Estimates from a network trained on simulations for possibly hypothetical materials:

Nb$_{2}$Zn$_{4}$Co$_{2}$Pt [#6] was studied in ML-DFT (PBEsol), where its estimated VBM–CBM gap equals 0.0 eV.

Within ML-DFT (r2SCAN), Sr$_{3}$Ca$_{2}$Ag$_{5}$F$_{20}$ [#121] (remark: without LO-TO splitting) is found to have a highest phonon wavenumber at q = 0 (without LO–TO splitting) of 462 cm⁻¹.

Within ML-r2SCAN+U, BaSr$_{7}$Pt$_{8}$O$_{24}$ [#3] is found to have an effective mass of electrons of 2.1 mₑ.

a film of Hf$_{3}$Si on a-HfO$_{2}$ was studied in ML-DFT (r2SCAN) (remark: a learned potential made the glass; this method failed a lab check), where its effective work function (EWF) equals 3.5 eV.

Within ML-r2SCAN with HSE06 band edges, a Co/Si(111) Schottky junction (remark: this method failed a lab check) is found to have a Schottky barrier height for electrons of 0.6 eV.

Within ML-DFT (r2SCAN), La3Sn7 on InP(110) is found to have an interfacial energy γ of 0.0 J/m2.

monolayer SnS contacted by ZrSiTe was studied in ML-r2SCAN+rVV10 with HSE06 band edges (remark: this method failed a lab check), where its Schottky barrier height for electrons equals 1.7 eV.

Within ML-r2SCAN+rVV10, monolayer MoSe2 on Pb(110) is found to have an unrelaxed work of adhesion of 0.4 J/m2.

Within ML-r2SCAN with HSE06 band edges, B on Zn's site in Zn4OS3 [P-43m] (remark: further charges may be stable) is found to have a charge-state transition level (0/+) referenced to the VBM of 2.4 eV.

Within ML-DFT (r2SCAN), Ta2Fe5B2P [Cmmm] is found to have a B$_{0}$ of 241 GPa.

Within ML-r2SCAN on a learned potential's paths, Be hopping between interstitial positions in Cd$_{3}$BeS$_{4}$ [#121] (ion charge: 2, path: the easiest) is found to have a migration barrier of 1.3 eV.

The (041) surface of Ni$_{3}$Fe [#63] was studied in ML-DFT (r2SCAN), where its vacuum work function equals 4.6 eV.

β-In0.25Ga1.75O3/β-Al1.25In0.5Ga0.25O3 on β-Al0.75In0.25GaO3(−201) was studied in an ML model of a dielectric-dependent hybrid+SOC (remark: this method failed a lab check), where its barrier height for holes going from β-In$_{0.25}$Ga$_{1.75}$O$_{3}$ to β-Al$_{1.25}$In$_{0.5}$Ga$_{0.25}$O$_{3}$ equals 0.0 eV.

Within ML-hybrid DFT (HSE06), C19H12N2O2Se [P-1] is found to have an estimated VBM–CBM gap of 2.7 eV.

the In$_{0.375}$Ga$_{0.625}$As$_{0.375}$Sb$_{0.625}$/MgS$_{0.1875}$Se$_{0.8125}$ heterojunction grown on InSb(001) was studied in ML-HSE06+SOC (remark: this method failed a lab check), where its barrier height for holes going from In$_{0.375}$Ga$_{0.625}$As$_{0.375}$Sb$_{0.625}$ to MgS$_{0.1875}$Se$_{0.8125}$ equals 1.9 eV.

Within ML-r2SCAN with HSE06 band edges, O on N's site in CaSiN2 [Pbca] (in the growth that favours it most) (remark: further charges may be stable) is found to have a formation energy with the Fermi level at midgap of 0.7 eV.

Within ML-HSE06+SOC, the InP$_{0.625}$Sb$_{0.375}$/GaSb heterojunction grown on In$_{0.625}$Al$_{0.375}$As(001) (remark: this method failed a lab check) is found to have a barrier height for holes going from InP$_{0.625}$Sb$_{0.375}$ to GaSb of -0.4 eV.

Within ML-r2SCAN+rVV10, Ti$_{5}$Si$_{4}$(001) grown on SiC(100) (F$\bar{4}$3m) (remark: this method failed a lab check) is found to have a work of separation of 4.8 J/m2.

HfMnCo$_{2}$ [#123] was studied in ML-DFT (r2SCAN), where its G equals 93 GPa.

Within ML-r2SCAN+rVV10, CaGdHg$_{2}$ [#225] is found to have an estimated VBM–CBM gap of 0.0 eV.

LaInS [I4/mmm] was studied in ML-r2SCAN+rVV10, where its enthalpy of formation equals -1.6 eV atom⁻¹.

amorphous boron silicon oxynitride (Si/(B+Si) = 0.32, N/(N+O) = 0.45) was studied in ML-r2SCAN+rVV10 (remark: a learned potential made the glass), where its density equals 2.1 g/cm³.

Within ML-DFT (r2SCAN), NbV$_{2}$O$_{6}$N [#205] is found to have a B$_{0}$ of 97 GPa.

The (001) surface of MoMnNi$_{6}$ [#123] was studied in an ML model of the study of adsorption in HSE06 (starting from r2SCAN's structures), where its hydrogen adsorption energy calculated with the HSE06 hybrid functional equals -0.7 eV.